Ga8As7P (F-43m), C replacing As
functional: ML-HSE06
remark: further charges may be stable
transition level above valence band (0/-1): 0.04 eV